Estimated by a model fitted to DFT

P4₂/mnm IrO₂ (110)/Pm3̄m Ti₃AlN (110) / ML-estimated r²SCAN+rVV10 / ideal work of separation 5.91 J m-2
I4/mmm Dy2O2Te(101) on P63mc ZnS(10-10) [4H polytype] / ML-estimated r²SCAN+rVV10 / ideal work of separation 0.95 J m-2
Pm3̄m YZn (100)/Im3̄m Cs (100) / ML-estimated r²SCAN+rVV10 / ideal work of separation 0.7 J m-2
I4/mcm Cr₅B₃ (112)/Fm3̄m Ni (100) / ML-estimated r²SCAN+rVV10 / ideal work of separation 4.71 J m-2
Fddd SrN6(001) on Fm-3m CaSe(100) / ML-estimated r²SCAN+rVV10 / ideal work of separation 0.45 J m-2
Pm-3m LuMg(111) on R-3m Bi2Te3(0001) / ML-estimated r²SCAN+rVV10 (remark: this method failed a lab check: work of separation) / ideal work of separation 2.48 J m-2
P6₃/mmc Cd (0001)/C2/m ZnV₂O₆ (001) / ML-estimated r²SCAN+rVV10 (remark: this method failed a lab check: work of separation) / ideal work of separation 0.39 J m-2
I4/m Ti5Te4(110) on I-42d AgInSe2(103) / ML-estimated r²SCAN+rVV10 (remark: this method failed a lab check: work of separation) / ideal work of separation 0.64 J m-2
Pm-3m Ti3AlN(110) on F-43m GaAs(110) / ML-estimated r²SCAN+rVV10 (remark: this method failed a lab check: work of separation) / ideal work of separation 3.33 J m-2
Ibam Ba₂ZnAs₂ (110)/Fm3̄m Na₂O (111) / ML-estimated r²SCAN+rVV10 / ideal work of separation 0.48 J m-2
P2₁/m TaSe₃ (102̄)/Fd3̄m MgCu₂ (100) / ML-estimated r²SCAN+rVV10 / ideal work of separation 1.46 J m-2
Fm3̄m HfN (100)/Im3̄m Nb (100) / ML-estimated r²SCAN+rVV10 / ideal work of separation 4.84 J m-2
Fd-3m ScNi2(100) on Pm-3m Ni3Si(100) / ML-estimated r²SCAN+rVV10 / ideal work of separation 4.68 J m-2
C2/m AlNbO₄ (001)/P6̄2m CaAgAs (101̄0) / ML-estimated r²SCAN+rVV10 / ideal work of separation 0.97 J m-2
P-6m2 LiPd(10-10) on I4/mmm NbGa3(112) / ML-estimated r²SCAN+rVV10 / ideal work of separation 2.98 J m-2
Au (001) in contact with Sn-ended CaSnO₃ (010) (orthorhombic perovskite type) / ML-estimated r²SCAN+rVV10 (remark: this method failed a lab check: a work of adhesion's change between two substrates) / ideal work of separation 1.17 J m-2